Estimates, from a fitted model

ML-estimated Debye temperature θ_D [K]
Na2Ti2Ga2O | 338
CeLu2Ge2C (P4/mmm) | 272
CrSn | 316
Sc3Ti | 357
F1 Nd1 Si1 | 372
K0.45Cs1.55PdC2 | 172
Ag2 Bi2 Sm1 | 156
In2 Na2 Se6 Si1 | 176
Ho4 Mo6 Ru7 | 291
Ba3Y2Bi6O15 | 262
Pt2 Si4 Sr1 | 330
Cd1 Fe4 In1 | 311
Mn7 Ta3 | 372
As2 Mn3 O2 Zn2 | 282
Mn0.24Rh1.76 | 457
NdSb2 | 221
C12 Mn3 Sr1 Ti9 | 751
As1 Lu1 Ni1 | 306
DyAsNi4 | 345
Se0.58TaTe1.42 (P-3m1) | 165
Ta4Fe4Si7 | 494
Si3 Y1 | 468
Ga1 Nb1 O2 | 392
Ge4 In1 | 249